This document contains no calculations or measurements, only machine-learned estimates of what each named method would give. Some random noise has been added.

Density functional theory with estimated r2SCAN meta-GGA puts the segregation energy (final minus initial energy as the dopant leaves the semiconductor interior for the best interface site) for an interstitial Sc atom at the silicon (001) face beneath a layer of amorphous Ga0.9Al0.1O1.5 (remark: an idealized interface; a learned potential made the glass) at about -3.7 eV.
The value we adopt for the estimated r2SCAN meta-GGA interfacial segregation energy of an interstitial O atom at the buried interface of antimony-covered SiGe (110) (remark: an idealized interface) is -1.1 eV.
For a system consisting of Ta at an interstitial site at the buried interface of Mo3Ga-covered silicon (111) (remark: an idealized interface), the estimated r2SCAN meta-GGA energy of segregation (dopant at the optimal interface site minus dopant in the semiconductor) is about -2.9 eV.
For the work of separation (relaxed, with the impurity staying on whichever surface gives the lower energy) for the cobalt aluminide (110)/molybdenum diboride (01-12) interface after the addition of B at 4.6 atoms per nm² (remark: not checked against measurements), the estimated r2SCAN meta-GGA value is 3.4 J/m^2.
For interstitial Na next to interstitial W in β-Ga2O3 (C2/m), estimated HSE06 hybrid DFT gives the binding energy Eb for neutral pair from neutral constituents (energy released on pairing) as 0.4 eV.
The value we adopt for the estimated r2SCAN meta-GGA solute segregation energy (energy with the dopant at its preferred interface site less that with it in the semiconductor) of an interface between trimolybdenum silicide (A15) and germanium (001) containing a substitutional Si atom (remark: an idealized interface) is about -0.6 eV.
When the Sc_i defect located at the silicon (001)/zirconium digermanide boundary (remark: an idealized interface) is treated with estimated r2SCAN meta-GGA, the segregation energy (final minus initial energy as the dopant leaves the semiconductor interior for the best interface site) is -2.1 eV.
